Estimated by a model fitted to DFT

Crystal; Theory; Remark; W_sep [J m⁻²]
cubic Fe3O4(111) with a hexagonal Mo2GaC(0001) overlayer; ML-estimated r²SCAN+rVV10; -; 3.62
R-3m B13C2(0001) on P-4m2 Ga2AsP(100) [zincblende (110)]; ML-estimated r²SCAN+rVV10; this method failed a lab check: work of separation; 2.15
Pnma LaAsTe(001) on Fm-3m HfO2(110); ML-estimated r²SCAN+rVV10; -; 1.17
P63/mmc SrAgP(10-10) on P-421m BaTe3(101); ML-estimated r²SCAN+rVV10; -; 0.87
Pnma Sr2Ge(001) on R-3m Ba2NF(10-14); ML-estimated r²SCAN+rVV10; -; 0.67
tetragonal SrNb4O6(001) with a tetragonal WSi2(001) overlayer; ML-estimated r²SCAN+rVV10; -; 1.32
L12 HfIr3(111) with a cubic ZrRh3(100) overlayer; ML-estimated r²SCAN+rVV10; -; 4.85
tetragonal Sn(110) with a cubic LaS(100) overlayer; ML-estimated r²SCAN+rVV10; -; 1.26
cubic V3Sn(111) with a cubic Fe(110) overlayer; ML-estimated r²SCAN+rVV10; -; 4.67
C2/c BiVO4(010) on I41/a CaZnF4(001); ML-estimated r²SCAN+rVV10; -; 1.27
tetragonal ZrS(001) with an orthorhombic Co2Si(101) overlayer; ML-estimated r²SCAN+rVV10; -; 2.29
α-ThSiO4(100) with a Td-WTe2(001) overlayer; ML-estimated r²SCAN+rVV10; this method failed a lab check: work of separation; 0.38
Fm-3m Rh2P(111) on Pm-3m ThRh3(110); ML-estimated r²SCAN+rVV10; -; 3.3
Pt3Sn(111) on CaO(110) (rock salt structure); ML-estimated r²SCAN+rVV10; this method failed a lab check: a work of adhesion's change between two substrates; 1.88
hexagonal YCuO2(11-22) with a rhombohedral CuGaO2(01-12) overlayer; ML-estimated r²SCAN+rVV10; -; 1.2
fcc Co(111) with a hexagonal WC(10-10) overlayer; ML-estimated r²SCAN+rVV10; -; 5.05